Estimates for ideal, clean interfaces

When Co<sub>2</sub>FeAl(111) on a Ti<sub>2</sub>Se(100) substrate is calculated with surrogate r2SCAN+rVV10, the work of separation is 4.09 J/m².
When holmium monotelluride (100) on a cubic zinc sulfide (100) substrate is calculated with surrogate r2SCAN+rVV10 (remark: this method failed a lab check: work of separation), the work of separation is 0.93 J/m².
We ran surrogate r2SCAN+rVV10 on P63/mmc Ta4AlC3(0001) on F-43m BeTe(100) (remark: this method failed a lab check: work of separation) and found that its work of separation is 2.12 J/m².
We ran surrogate r2SCAN+rVV10 on I4/mmm NbGa3(001) on I4/mmm BaO2(001) (remark: this method failed a lab check: work of separation) and found that its work of separation is 3.6 J/m².
When Cmcm YGe3(010) on Pm-3m MgAg(110) is calculated with surrogate r2SCAN+rVV10, the work of separation is 1.94 J/m².
We ran surrogate r2SCAN+rVV10 on tantalum diantimonide (10-1) on a β-W(111) substrate and found that its work of separation is 3.05 J/m².
We ran surrogate r2SCAN+rVV10 on MgCu<sub>2</sub>(110) on a RbDyO<sub>2</sub>(10-14) substrate (remark: this method failed a lab check: work of separation) and found that its work of separation is 1.26 J/m².
When Cmcm ScGe2(021) on R-3m RbHoSe2(10-14) is calculated with surrogate r2SCAN+rVV10 (remark: this method failed a lab check: work of separation), the work of separation is 0.6 J/m².
When iron monostannide (0001) on a barium chloride (001) substrate is calculated with surrogate r2SCAN+rVV10 (remark: this method failed a lab check: work of separation), the work of separation is 0.51 J/m².
When nickel monosilicide (111) on a gold(110) substrate is calculated with surrogate r2SCAN+rVV10, the work of separation is 2.66 J/m².
We ran surrogate r2SCAN+rVV10 on LiTl(111) on a titanium trialuminide (112) substrate and found that its work of separation is 1.55 J/m².
When Pm-3m HoHg(110) on P63/mmc V2GaC(10-10) is calculated with surrogate r2SCAN+rVV10, the work of separation is 2.05 J/m².
We ran surrogate r2SCAN+rVV10 on Cr<sub>5</sub>B<sub>3</sub>(001) on a LaRu<sub>2</sub>(100) substrate and found that its work of separation is 4.66 J/m².
When gold(001)/dititanium nitride (110) is calculated with surrogate r2SCAN+rVV10 (remark: this method has passed no lab check, and failed one on pairs that react), the work of separation is 3.56 J/m².
When fcc cobalt(100) on a Co<sub>2</sub>FeAl(111) substrate is calculated with surrogate r2SCAN+rVV10, the work of separation is 4.53 J/m².
When Pn-3m Cu2O(111) on P-3m1 Ba5Ta4O15(0001) is calculated with surrogate r2SCAN+rVV10, the work of separation is 0.74 J/m².
We ran surrogate r2SCAN+rVV10 on diplatinum silicide (100) on a Nb<sub>2</sub>AlC(0001) substrate and found that its work of separation is 4.59 J/m².
When niobium phosphide (001) on a LiGa(110) substrate is calculated with surrogate r2SCAN+rVV10, the work of separation is 2.73 J/m².
We ran surrogate r2SCAN+rVV10 on platinum digermanide (010) on a copper tantalum selenide (100) substrate (remark: this method failed a lab check: work of separation) and found that its work of separation is 0.76 J/m².
We ran surrogate r2SCAN+rVV10 on gold(100) on a nickel antimonide (0001) substrate and found that its work of separation is 2.8 J/m².
When TmIn<sub>3</sub>(111) on a CaZn<sub>2</sub>As<sub>2</sub>(0001) substrate is calculated with surrogate r2SCAN+rVV10 (remark: this method failed a lab check: work of separation), the work of separation is 1.14 J/m².
We ran surrogate r2SCAN+rVV10 on trimolybdenum silicide (110) on a vanadium(110) substrate and found that its work of separation is 5.34 J/m².
We ran surrogate r2SCAN+rVV10 on Fm-3m DyH2(110) on I4/mcm Ba3SiO5(112) (remark: this method failed a lab check: work of separation) and found that its work of separation is 0.86 J/m².
When AlB2-type yttrium disilicide (10-11) on an Y<sub>4</sub>C<sub>5</sub>(100) substrate is calculated with surrogate r2SCAN+rVV10, the work of separation is 1.25 J/m².
When I4/mcm Zr2Ni(110) on Fm-3m Ir(111) is calculated with surrogate r2SCAN+rVV10, the work of separation is 5.76 J/m².
When I4/mcm Mo5Si3(100) on P42/nmc HfO2(001) is calculated with surrogate r2SCAN+rVV10 (remark: this method failed a lab check: work of separation), the work of separation is 1.58 J/m².
When Pm-3m CsBr(110) on P4/nmm BaZrN2(001) is calculated with surrogate r2SCAN+rVV10, the work of separation is 0.46 J/m².
We ran surrogate r2SCAN+rVV10 on bismuth(0001) on a silver(111) substrate and found that its work of separation is 0.98 J/m².
We ran surrogate r2SCAN+rVV10 on molybdenum disilicide (101) on a TaNi<sub>2</sub>(110) substrate and found that its work of separation is 4.35 J/m².
When NdCd(110) on a zinc(0001) substrate is calculated with surrogate r2SCAN+rVV10, the work of separation is 1.74 J/m².
We ran surrogate r2SCAN+rVV10 on scandium diboride (0001) on a sodium fluoride (100) substrate (remark: this method failed a lab check: work of separation) and found that its work of separation is 0.42 J/m².
We ran surrogate r2SCAN+rVV10 on I4/mmm WSi2(101) on P6322 Ni3N(11-21) and found that its work of separation is 3.84 J/m².